Bi₄HgSe₇ [C2/m, monoclinic] by ML-DFT (r2SCAN) => bulk modulus B_0 28.5 GPa
amorphous P₂Si₂O₉–Si interface by ML-r²SCAN with hybrid band edges (remark: a learned potential made the glass; this method failed a lab check) => conduction band discontinuity ΔE_c (positive if higher in P₂Si₂O₉) 3.51 eV
junction between GaAs and Ga₀.₁₈₇₅In₀.₈₁₂₅As (substrate: In₀.₆₈₇₅Al₀.₃₁₂₅P(001)) by ML-HSE06 with spin–orbit coupling (remark: this method failed a lab check) => valence band discontinuity ΔE_v (positive if higher in GaAs) -0.13 eV
Rh2GeAs [Pmn21] by ML-DFT (LDA) => modulus of elasticity in shear 86 GPa